{"compound": "Ta8Sn18Ru4W15", "space_group": "P1", "method": "ML-r²SCAN+rVV10", "E_form [eV atom⁻¹]": 0.01}
{"compound": "Ba3Al2P4(10-1) slab", "space_group": "P21/c, no. 14", "system": "from the bulk band edges", "method": "ML-r2SCAN", "ionization energy [eV]": 3.36}
{"compound": "Sm2MoMn3Ge4(102) slab", "space_group": "Pm, no. 6", "method": "ML-r2SCAN", "surface energy per unit area [J m-2]": 1.24}
{"compound": "Ca3Mn5Cl16", "space_group": "Cm, no. 8", "method": "ML-r²SCAN+U+rVV10", "E_form [eV atom⁻¹]": -2.03}
{"compound": "amorphous SiO2/HfO2 with an oxide layer of 75% Sr and 25% B", "method": "ML-r2SCAN", "remark": "a learned potential made the glass; this method failed a lab check; the HfO2 is largely crystalline", "threshold voltage shift ΔV_th [V]": -0.986}
{"compound": "Gd2AlN3", "space_group": "C2/c, no. 15", "method": "ML-r2SCAN", "compression modulus [GPa]": 148}
{"compound": "HgGd2BeO5", "space_group": "Pna21", "method": "ML-HSE06", "predicted VBM–CBM gap [eV]": 3.25}
{"compound": "Rb3In3Ta2S8", "space_group": "C2, no. 5", "method": "ML-r²SCAN+rVV10", "remark": "without LO-TO splitting", "highest Γ-point phonon frequency [1/cm]": 442}
{"compound": "Al2Te(110) slab", "space_group": "Cmmm, no. 65", "method": "ML-r2SCAN", "surface energy per unit area [J m-2]": 0.30}
{"compound": "amorphous Si0.6Sr0.4Se0.97N0.42 on InGaSb2", "method": "ML-r²SCAN with hybrid band edges", "remark": "a learned potential made the glass; this method failed a lab check", "CBO (barrier for electrons) [eV]": 2.48}
{"compound": "amorphous 65Al2O3-35Ta2O5 (mol%)", "method": "ML-r2SCAN", "remark": "a learned potential made the glass", "predicted energy gap including band tails [eV]": 3.86}
{"compound": "ZnGaON", "space_group": "Pca21, no. 29", "system": "substitutional nickel impurity at the gallium site", "method": "ML-DD-RSH-CAM", "remark": "further charges may be stable", "donor level (+1/0) above E_v [eV]": 0.40}
{"compound": "SrRaTi2N4", "space_group": "P4mm, no. 99", "system": "T/K = 300", "method": "ML-r2SCAN", "lattice thermal conductivity κ_l in the absence of isotopic disorder [W/(m·K)]": 7.1}
{"compound": "monolayer HfSe2 on Ti3C2Cl2", "method": "ML-r²SCAN+rVV10 with HSE06 band edges", "remark": "this method failed a lab check", "Schottky barrier height for electrons [eV]": 0.23}
{"compound": "amorphous Nb22Te59As19", "method": "ML-r2SCAN", "remark": "a learned potential made the glass", "static k value": 23.1}
{"compound": "monolayer BiOI on In(001)", "method": "ML-r²SCAN+rVV10 with HSE06 band edges", "remark": "this method failed a lab check", "Schottky barrier height for electrons [eV]": -0.42}
{"compound": "Sc3Cu2Tc2O9", "space_group": "R-3m", "method": "ML-HSE06", "predicted VBM–CBM gap [eV]": 1.20}
{"compound": "InAlAs (In fraction 0.5)/Hg0.25Mg0.75S0.3125Se0.6875 heterojunction, (001) orientation, at the in-plane lattice constant of InP", "method": "ML-HSE06 + spin-orbit coupling", "remark": "this method failed a lab check", "valence band step from Hg0.25Mg0.75S0.3125Se0.6875 to In0.5Al0.5As [eV]": 1.07}
{"compound": "hexagonal Re(10-11) on an orthorhombic BaB2Se6(001) substrate", "method": "ML-r²SCAN+rVV10 with HSE06 band edges", "remark": "this method failed a lab check", "Schottky barrier height for electrons [eV]": 1.40}
{"compound": "BiHgO2Cl", "space_group": "C2/m", "method": "ML-r2SCAN", "effective hole mass [mₑ]": 2.15}
{"compound": "Pm-3m Ca3SnO(100) on P63mc ZnO(10-10)", "method": "ML-r²SCAN+rVV10 with HSE06 band edges", "valence band step from ZnO to Ca3SnO [eV]": 3.43}
{"compound": "TiZn3/Si(110) stack, with Ge segregated at the interface", "method": "ML-r²SCAN with HSE06 band edges", "remark": "this method failed a lab check", "Schottky barrier height for electrons [eV]": 0.35}
{"compound": "nickel(II) molybdate(20-1) slab", "space_group": "P2/c, no. 13", "method": "ML-r2SCAN", "ionization energy [eV]": 7.00}
{"compound": "Sr6Sn2BiRuO6", "space_group": "I-4, no. 82", "system": "vacancy-mediated strontium self-diffusion, ion charge: 2, path: the easiest", "method": "ML-r²SCAN on a learned potential's paths", "activation barrier for hopping [eV]": 1.08}
{"compound": "ZrCa2N2(0001) slab", "space_group": "P63/mmc, no. 194", "method": "ML-PBEsol", "surface energy per unit area [J m-2]": 0.71}
{"compound": "La6RuI11", "space_group": "C2/m, no. 12", "method": "ML-HSE06", "predicted VBM–CBM gap [eV]": 0.53}
{"compound": "amorphous Zr57La43 oxide", "method": "ML-r²SCAN with HSE06's shift", "remark": "a learned potential made the glass; this method failed a lab check", "predicted E_g (Tauc) [eV]": 5.20}
{"compound": "ZnSnTePtO7", "space_group": "P21/c, no. 14", "method": "ML-r²SCAN+rVV10", "compression modulus [GPa]": 163}
{"compound": "PbMn2F6", "space_group": "Pnma, no. 62", "system": "neutral fluorine vacancy, F-rich regime", "method": "ML-r²SCAN+U", "formation enthalpy [eV]": 5.55}
{"compound": "Ba8CuAg2", "space_group": "C2/m, no. 12", "method": "ML-r2SCAN", "plasma energy ħω_p [eV]": 1.57}
{"compound": "Pd3Si2(10-1) slab", "space_group": "P21/m, no. 11", "method": "ML-r2SCAN", "vacuum work function [eV]": 4.77}
{"compound": "Sc3AuC", "space_group": "C2/m, no. 12", "method": "ML-r2SCAN", "predicted VBM–CBM gap [eV]": 0.00}